Task: estimate the ML-r2SCAN, quasi-harmonic to first order result for the Ba-Ca-Mn compound BaCaMn$_2$ [R-3m].
Answer: average linear CTE at 300 K (r2SCAN) 18.2 ×10⁻⁶ K⁻¹

Task: estimate the ML-r2SCAN+rVV10 result for Nb$_2$Tl$_3$SbIrS$_{10}$ [P-1].
Answer: mean linear CTE at 300 K 17.2 ×10⁻⁶ K⁻¹

Q: What does ML-DFT (r2SCAN) give for Y3FeO6 [R-3]?
A: The mean linear CTE at 300 K is 7.6 ×10⁻⁶ K⁻¹.

Q: What does ML-r2SCAN, quasi-harmonic to first order give for CaPt3O6 [Immm]?
A: The average linear CTE at 300 K (r2SCAN) is 6.7 ×10⁻⁶ K⁻¹.

Q: What does ML-r2SCAN, quasi-harmonic to first order give for Rb$_3$Lu$_2$Ta$_3$Ni$_9$O$_{20}$ [P3$_2$21]?
A: The average linear CTE at 300 K (r2SCAN) is 7.4 ×10⁻⁶ K⁻¹.

Task: estimate the ML-r2SCAN, quasi-harmonic to first order result for the calcium copper silicide Ca$_2$Cu$_2$Si$_3$ [Cmcm].
Answer: average linear CTE at 300 K (r2SCAN) 14.8 ×10⁻⁶ K⁻¹

Task: estimate the ML-DFT (r2SCAN) result for the Tb-Y-Ag-Sn compound TbYAg$_2$Sn$_2$ [P6$_3$mc].
Answer: mean linear CTE at 300 K 13.4 ×10⁻⁶ K⁻¹

Task: estimate the ML-r2SCAN, quasi-harmonic to first order result for the aluminum tungsten oxide Al$_6$WO$_{12}$ [R-3].
Answer: average linear CTE at 300 K (r2SCAN) 6.1 ×10⁻⁶ K⁻¹

Task: estimate the ML-r2SCAN+rVV10 result for Al12In8As5P15 [P-43m].
Answer: mean linear CTE at 300 K 4.1 ×10⁻⁶ K⁻¹

Q: What does ML-r2SCAN, quasi-harmonic to first order give for the Sr-Fe-Mn compound SrFe$_4$Mn$_8$ [I4/mmm]?
A: The average linear CTE at 300 K (r2SCAN) is 14.7 ×10⁻⁶ K⁻¹.

Task: estimate the ML-r2SCAN, quasi-harmonic to first order result for Zn$_{30}$Sb$_2$Pd$_5$Au$_3$ [R-3m].
Answer: average linear CTE at 300 K (r2SCAN) 18.8 ×10⁻⁶ K⁻¹

Q: What does ML-DFT (r2SCAN) give for V$_3$GeC [Cmcm]?
A: The mean linear CTE at 300 K is 7.6 ×10⁻⁶ K⁻¹.

Task: estimate the ML-DFT (r2SCAN) result for Ba$_6$Sc$_2$Rh$_2$Se$_9$O$_3$ [R-3c].
Answer: mean linear CTE at 300 K 13.8 ×10⁻⁶ K⁻¹

Task: estimate the ML-r2SCAN, quasi-harmonic to first order result for the W-Ni-Ir compound WNi$_5$Ir$_6$ [Immm].
Answer: average linear CTE at 300 K (r2SCAN) 8.1 ×10⁻⁶ K⁻¹

Task: estimate the ML-DFT (r2SCAN) result for manganese monosilicide [P2$_1$3].
Answer: mean linear CTE at 300 K 9.8 ×10⁻⁶ K⁻¹

Q: What does ML-r2SCAN+U give for the cobalt silver oxide CoAgO$_2$ [R-3m]?
A: The mean linear CTE at 300 K is 6.4 ×10⁻⁶ K⁻¹.

Task: estimate the ML-r2SCAN, quasi-harmonic to first order result for magnesium orthotitanate [P2$_1$/c].
Answer: average linear CTE at 300 K (r2SCAN) 9.6 ×10⁻⁶ K⁻¹

Q: What does ML-DFT (r2SCAN) give for the hafnium aluminum nitride Hf$_6$Al$_6$N [Fd-3m]?
A: The mean linear CTE at 300 K is 8.1 ×10⁻⁶ K⁻¹.

Task: estimate the ML-r2SCAN, quasi-harmonic to first order result for C$_{15}$H$_{11}$BrO$_3$S [P-1].
Answer: average linear CTE at 300 K (r2SCAN) 21.7 ×10⁻⁶ K⁻¹

Q: What does ML-r2SCAN, quasi-harmonic to first order give for Rb2KInF6 [Fm-3m]?
A: The average linear CTE at 300 K (r2SCAN) is 25.2 ×10⁻⁶ K⁻¹.

Task: estimate the ML-r2SCAN, quasi-harmonic to first order result for the titanium cadmium ruthenium oxide Ti$_3$CdRu$_4$O$_{14}$ [P4$_2$/mmc].
Answer: average linear CTE at 300 K (r2SCAN) 6.9 ×10⁻⁶ K⁻¹

Q: What does ML-r2SCAN, quasi-harmonic to first order give for the strontium lanthanum cobalt boride SrLa$_3$Co$_4$B$_4$ [P-3m1]?
A: The average linear CTE at 300 K (r2SCAN) is 8.9 ×10⁻⁶ K⁻¹.

Q: What does ML-r2SCAN, quasi-harmonic to first order give for the holmium cobalt carbide HoCoC [P4$_2$/mmc]?
A: The average linear CTE at 300 K (r2SCAN) is 5.4 ×10⁻⁶ K⁻¹.

Q: What does ML-r2SCAN, quasi-harmonic to first order give for LaHfSbO$_6$ [Pna2$_1$]?
A: The average linear CTE at 300 K (r2SCAN) is 4.9 ×10⁻⁶ K⁻¹.

Q: What does ML-r2SCAN, quasi-harmonic to first order give for the tantalum aluminum germanide TaAlGe [Cmcm]?
A: The average linear CTE at 300 K (r2SCAN) is 8.9 ×10⁻⁶ K⁻¹.

Task: estimate the ML-r2SCAN, quasi-harmonic to first order result for the lead chromium osmium oxide Pb$_2$CrOsO$_6$ [P-6m2].
Answer: average linear CTE at 300 K (r2SCAN) 8.1 ×10⁻⁶ K⁻¹

Task: estimate the ML-r2SCAN, quasi-harmonic to first order result for Ac$_2$NBr$_3$ [Ibam].
Answer: average linear CTE at 300 K (r2SCAN) 16.2 ×10⁻⁶ K⁻¹

Task: estimate the ML-DFT (r2SCAN) result for the zinc palladium oxide Zn$_2$PdO$_4$ [P2$_1$/c].
Answer: mean linear CTE at 300 K 7.4 ×10⁻⁶ K⁻¹

Task: estimate the ML-DFT (r2SCAN) result for the scandium zirconium cobalt nitride Sc$_4$Zr$_2$Co$_2$N [C2/m].
Answer: mean linear CTE at 300 K 8.8 ×10⁻⁶ K⁻¹

Task: estimate the ML-DFT (r2SCAN) result for the Cr-Ta compound Cr$_7$Ta$_9$ [I4/mmm].
Answer: mean linear CTE at 300 K 6.7 ×10⁻⁶ K⁻¹

Q: What does ML-r2SCAN, quasi-harmonic to first order give for the Y-Co-Rh compound Y$_6$Co$_2$Rh [Immm]?
A: The average linear CTE at 300 K (r2SCAN) is 10.8 ×10⁻⁶ K⁻¹.

Q: What does ML-r2SCAN, quasi-harmonic to first order give for the sodium titanium silicide NaTi$_3$Si$_4$ [R-3m]?
A: The average linear CTE at 300 K (r2SCAN) is 12.2 ×10⁻⁶ K⁻¹.